Estimates, from a fitted model

Columns: ML-estimated formation enthalpy [eV/atom]; ML-estimated thermal conductivity [W/(m K)]; ML-estimated shear modulus [GPa]; ML-estimated bulk modulus [GPa]
KAlAsO4F, -2.57, 3.0, 45, 71
Zr3Ta2H2C8Se2, -0.55, 15, 46, 67
Ba5S6As4, -1.63, 1.0, 19, 35
Ge₁₃Yb, -0.09, 13, 37, 70
AsCu₃Te₄ (I4̄2m), -0.08, 6.7, 21, 56
SnNa₆Se₄, -1.05, 1.0, 13, 25
Ni₂SrN₂, -0.43, 14, 54, 90
PdRb₂Br₄, -1.41, 1.0, 6.4, 12